Crystal; Space group; Theory; Estimated band gap [eV]
NaCrP2S6; P21/c, monoclinic; ML-HSE; 2.9